{"compound": "MnAuSb₄", "space_group": "No. 10", "system": "(101) slab", "method": "ML-DFT-r2SCAN", "workfunction [eV]": 4.54}
{"compound": "BaNdLuGeO₆", "space_group": "No. 4", "system": "(001) slab", "method": "ML-DFT-r2SCAN", "surface energy [J/m^2]": 1.12}
{"compound": "NaAsF₆", "space_group": "No. 148", "method": "ML-r2SCAN+rVV10", "formation energy [eV/atom]": -2.62}
{"compound": "Ni₃Ge/SiGe(110)", "method": "ML-DFT-r2SCAN", "energy per unit interface area [J/m^2]": 0.57}
{"compound": "SnSi3", "space_group": "P-4m2", "method": "ML-r2SCAN+rVV10", "formation energy [eV/atom]": 0.10}
{"compound": "KBSe3", "space_group": "Cmc21", "system": "(010) surface", "method": "ML-DFT-r2SCAN", "surface energy [J/m^2]": 0.13}
{"compound": "amorphous Mg₀.₆Ta₀.₄O₁.₆ deposited on GaN", "method": "ML-r2SCAN with hybrid band edges", "remark": "a learned potential made the glass; this method failed a lab check", "conduction band offset (CBO, Mg₀.₆Ta₀.₄O₁.₆ minus GaN) [eV]": 1.69}
{"compound": "FeSnF4", "space_group": "Cmc21", "system": "(110) surface", "method": "ML-r2SCAN+U", "surface energy [J/m^2]": 0.32}
{"compound": "Fm-3m Co₂FeAl(100) on top of R-3m Sr₃V₂O₈(0001)", "method": "ML-r2SCAN+rVV10 with HSE06 band edges", "remark": "this method failed a lab check", "barrier height ΦBn [eV]": 0.73}
{"compound": "Zn₃(AsO₄)₂", "space_group": "No. 15", "method": "ML-DFT-r2SCAN", "remark": "without LO-TO splitting", "highest Γ-point phonon frequency [cm⁻¹]": 882}
{"compound": "R-3c IrF3(0001) on F-43m AlSb(111)A, fit 2", "method": "ML-r2SCAN+rVV10 with HSE06 band edges", "valence band offset of IrF₃ with respect to AlSb [eV]": -1.04}
{"compound": "MgCu2 on InGaP2(110)", "method": "ML-DFT-r2SCAN", "energy per unit interface area [J/m^2]": 0.40}